crystal  symmetry  system  functional  remark  result
ZrScInCl6  P312  -  ML-r²SCAN+rVV10  -  effective mass of holes 1.60 mₑ
AsO2 (arsenic dioxide)  I4/m  -  ML-r²SCAN+U  -  bulk elastic modulus 48.4 GPa
Na7CuMo4Se16  P2/m  (001) surface  ML-r2SCAN meta-GGA  -  ionization potential (IP) 5.14 eV
La3BiO2  I4/mmm  -  ML-r2SCAN meta-GGA  -  ħω_p 3.49 eV
KCaRhF6  Imma  -  ML-r2SCAN meta-GGA  -  me* 2.19 mₑ
amorphous Mg–Si–O–N (25.7 at.% Mg, 21.1 at.% Si, 23.9 at.% O and 29.3 at.% N)  -  -  ML-r²SCAN+rVV10  a learned potential made the glass  Young's modulus (Y) 155 GPa
MoTi4B4  I4/m  neutral vacant boron site (Va_B), under boron-rich conditions  ML-r2SCAN meta-GGA  -  defect formation energy 3.02 eV
CdGdNdI4O8  Pc  -  ML-HSE06 hybrid DFT  4f levels left out  estimated band-gap energy 2.75 eV
bilayer of La2SnI2  -  -  ML-r²SCAN+rVV10  this method failed a lab check  work of separation W_sep 0.203 J m⁻²
crystalline BeCr/Al2O3, with 7 O/nm² at the interface  -  -  ML-r2SCAN meta-GGA  a learned potential made the glass  unrelaxed Wad 1.85 J m⁻²
HfZr4C4  I4/m  -  ML-r2SCAN meta-GGA  -  bulk elastic modulus 189 GPa
MoTe2 (molybdenum ditelluride)  P63/mmc  molybdenum–tellurium anti-site defect pair, charge: 0  ML-r²SCAN+rVV10  -  antisite pair formation energy (nearby sites) 6.40 eV
cubic LaTe(100) on top of orthorhombic Gd3NbO7(100)  -  -  ML-r²SCAN+rVV10 with HSE06 band edges  this method failed a lab check; 4f levels left out  n-SBH 0.29 eV
In(101) bonded to Li2SiO3(100)  -  -  ML-r²SCAN+rVV10 with HSE06 band edges  -  n-SBH 3.10 eV
Fm-3m Co2MnSn(110) on Fd-3m Si(110)  -  -  ML-r²SCAN+rVV10  this method failed a lab check  W_sep 3.33 J m⁻²
MgB2 contact on SiGe(001)  -  -  ML-r2SCAN meta-GGA  -  interfacial energy per unit area (γ_int) 0.93 J m⁻²
OMg2PtGa  I4mm  -  ML-r2SCAN meta-GGA  -  heat of formation -1.40 eV atom⁻¹
Ca3Mg2Al  Cmmm  -  ML-r2SCAN meta-GGA  -  estimated band-gap energy 0.00 eV
MgNbCr4  F-43m  -  ML-r2SCAN meta-GGA  -  bulk elastic modulus 171 GPa
ScSr2GeO3  P4/nmm  -  ML-r²SCAN+rVV10  -  estimated band-gap energy 0.00 eV
InPt5As  P4/mmm  -  ML-r2SCAN meta-GGA  -  electrical resistivity at 300 K 17.5 μΩ cm
Mo (molybdenum)  -  Nb in dilute solid solution  ML-r2SCAN meta-GGA  -  heat of solution with respect to the pure elemental solute -0.48 eV
amorphous GeSbTeSe (atomic ratio Ge:Sb:Te:Se = 19:38:38:5)  -  -  ML-r²SCAN+rVV10  a learned potential made the glass  Young's modulus (Y) 25.8 GPa
MoK4O2N2  C2/m  -  ML-r2SCAN meta-GGA  -  shear modulus 14.4 GPa